{"compound": "GaN/InₓAl₁₋ₓN (x = 0.125) heterojunction, coherently strained to (0001)-oriented In₀.₀₆₂₅Al₀.₉₃₇₅N", "method": "ML-HSE06+SOC", "remark": "this method failed a lab check", "valence band step from the second layer to the first layer [eV]": 0.5}
{"compound": "Bi₆Nb₃O₁₈Sc", "space_group": "P1, #1", "method": "ML-r²SCAN", "enthalpy of formation [eV/atom]": -2.2}
{"compound": "(210) BBe₂LiO₄ surface", "space_group": "Pc, #7", "method": "ML-r²SCAN", "E_surf [J/m²]": 1.2}
{"compound": "GaP", "space_group": "F-43m", "system": "In on Ga's site", "method": "ML-r²SCAN with HSE06 band edges", "remark": "further charges may be stable", "donor level (+1/0) above E_v [eV]": 0.0}